| Compound | Symmetry | Method | r2SCAN E_g w/ SOC [eV] |
|---|---|---|---|
| C20F30Cl2O2P2Pt | P-1 | ML-r²SCAN+SOC | 2.92 |